Machine-learning estimates, not calculations

Migration of the Co interstitial in zinc-blende gallium(III) arsenide (3+ charge state) was studied in estimated HSE06, where its migration barrier equals 1.05 eV.
Within ML-estimated HSE06, a C_i-Zr_Si pair in low quartz (silicon dioxide) (remark: shallow levels aren't counted) is found to have a (−/2−) double acceptor level above the valence band of 5.64 eV.
A Mg_Zr-Li_Zr pair in baddeleyite (zirconium oxide) was studied in estimated HSE06, where its association energy (positive means attraction) for n-type limit, E_F = E_c equals -0.88 eV.
Within estimated r2SCAN, migration of the P interstitial in monoclinic hafnium dioxide (1+ charge state) is found to have a migration barrier of 2.32 eV.
Within ML-predicted HSE06, a P_B-Be_B pair in c-boron nitride (remark: shallow levels aren't counted) is found to have a (+/−) transition level below the conduction band of 0.85 eV.
Within surrogate HSE06, a C_i-In_Hf pair in HZO (Pc) (ordered alloy structure) is found to have an association energy (positive means attraction) for In_Hf^- + C_i^0 ⇌ (In_Hf-C_i)^- of 0.33 eV.
Within ML-HSE06, a Be_Si-Ba_Si pair in hafnium orthosilicate (I41/amd) is found to have an association energy (positive means attraction) for Ba_Si^0 + Be_Si^2- ⇌ (Ba_Si-Be_Si)^2- of 1.45 eV.
Within surrogate HSE06, a Cr_i-Vac_Al pair in wurtzite aluminum nitride (P63mc) (remark: shallow levels aren't counted) is found to have a (0/−) acceptor level above the valence band of 2.81 eV.
Ga migration by the interstitial mechanism in Si (Fd-3m) (diamond-cubic, charge 0) was studied in ML-predicted r2SCAN, where its migration barrier equals 1.16 eV.
Vacancy-mediated As diffusion on the C sublattice in 4H-silicon carbide (3+ charge state) was studied in ML-r2SCAN, where its migration barrier equals 5.74 eV.
As on Ge's site next to interstitial vanadium (V, which isn't a vacancy) in diamond-cubic Ge (Fd-3m) was studied in ML-predicted HSE06, where its association energy (positive means attraction) for As_Ge^+ + vanadium_i^0 ⇌ (As_Ge-vanadium_i)^+ equals 0.23 eV.
Within estimated HSE06, a Ta_Ce-Sc_Ce pair in ceria (cerium(IV) oxide) (Fm-3m) (remark: shallow levels aren't counted) is found to have a (2+/0) transition level below the conduction band of 2.73 eV.
Fe on Al's site next to interstitial Mn in rhombohedral LaAlO3 (R-3c) was studied in ML-predicted HSE06 (remark: shallow levels aren't counted), where its (−/2−) double acceptor level above the valence band equals 5.13 eV.
Within ML-estimated HSE06, C on O's site next to Mo on Ga's site in β-Ga2O3 (C2/m) (remark: shallow levels aren't counted) is found to have a (5+/4+) transition level above the valence band of 1.59 eV.
Within estimated r2SCAN, migration of the Cr interstitial in corundum aluminium oxide (neutral charge state) is found to have a migration barrier of 2.64 eV.
Vacancy-mediated Sr diffusion on the Zn sublattice in zinc-blende ZnTe (2- charge state) was studied in estimated r2SCAN, where its migration barrier equals 1.66 eV.
Within estimated HSE06, interstitial Ga next to interstitial Li in wurtzite GaN (P63mc) is found to have an association energy (positive means attraction) for p-type limit, E_F = E_v of -1.02 eV.
Migration of the Sb interstitial in rutile titania (3+ charge state) was studied in surrogate HSE06, where its migration barrier equals 1.5 eV.
In migration by the vacancy mechanism in Ag (Fm-3m) (fcc, on Ag's site, paired with a vacancy of Ag) was studied in ML-predicted r2SCAN, where its migration barrier equals 0.66 eV.
Vacancy-mediated Fe diffusion on the Ti sublattice in rock-salt titanium mononitride was studied in surrogate r2SCAN, where its migration barrier equals 3.3 eV.
Within ML-HSE06, vacancy-mediated Nb diffusion on the Zn sublattice in wurtzite zinc(II) oxide (1+ charge state) is found to have a migration barrier of 1.73 eV.
Within ML-predicted HSE06, a Mn_Mg-As_O pair in periclase (magnesia) is found to have an association energy (positive means attraction) for As_O^- + Mn_Mg^- ⇌ (As_O-Mn_Mg)^2- of 0.5 eV.
Within ML-estimated HSE06, a Sc_Ga-C_As pair in CuAu-type InGaAs2 (ordered alloy structure) is found to have an association energy (positive means attraction) for neutral pair from neutral constituents of 0.19 eV.
Within ML-HSE06, a Zr_Mo-Ti_Mo pair in 2H-molybdenum(IV) sulfide is found to have an association energy (positive means attraction) for Ti_Mo^0 + Zr_Mo^2- ⇌ (Ti_Mo-Zr_Mo)^2- of 0.13 eV.
Within estimated r2SCAN, vacancy-mediated Cr diffusion on the Si sublattice in fluorite-type cobalt disilicide is found to have a migration barrier of 1.87 eV.